Estimates, from a fitted model

For each compound: ML-estimated band gap [eV]; ML-estimated high-frequency dielectric constant; ML-estimated highest Raman-active frequency [cm⁻¹]
Cs<sub>3</sub>Ga<sub>3</sub>Ge<sub>7</sub>S<sub>20</sub>, 3.25, 4.65, 470
Cd<sub>0.5</sub>Zn<sub>0.7</sub>S<sub>0.3</sub>Se<sub>0.5</sub>, 1.59, 7.6, 310
Al2TeS1.94O0.06, 3.21, 4.90, 550
Li0.71Na1.29Zn2S3, 3.47, 4.49, 420
SrSn<sub>0.99</sub>Hf<sub>0.01</sub>O<sub>3</sub>, 4.31, 3.83, 760
VLi(ClO<sub>4</sub>)<sub>2</sub>, 3.25, 3.09, 1200
GdSr<sub>2</sub>Bi<sub>2</sub>InSe<sub>8</sub>, 1.14, 9.9, 210
BaInAlSe<sub>4</sub>, 3.03, 5.2, 380
Ag<sub>2</sub>CdSiS<sub>4</sub>, 2.72, 5.5, 530
SrBiO<sub>2</sub>H, 1.68, 5.7, 1800
TlZn<sub>4</sub>In<sub>5</sub>Te<sub>12</sub>, 1.43, 8.5, 190
Si0.16Ge0.84, 0.88, 14.9, 400
KCd<sub>2</sub>Br<sub>5</sub>, 3.85, 3.35, 210
Cs0.96Rb0.04F, 9.75, 2.17, 150
SrZnSeO, 3.07, 4.61, 570
Nd2FeCrO6, 1.88, 5.2, 690
Li<sub>4</sub>(HfS<sub>5</sub>)<sub>3</sub>, 2.32, 6.1, 490
Li0.78Cu1.22ZnSnS4, 1.77, 6.0, 430
Cs<sub>2</sub>Zn<sub>3</sub>O<sub>4</sub>, 3.62, 3.51, 620
Cu<sub>2</sub>TeS<sub>3</sub> (No. 14), 1.28, 9.2, 360
Ge0.07Te0.2Pb0.8Se0.93, 0.41, 17.5, 150
SeSiB6, 2.89, 7.5, 1000
CuGa0.82Al0.18Te2, 1.40, 9.3, 290
In<sub>2</sub>SiAg<sub>2</sub>S<sub>6</sub>, 2.41, 5.7, 530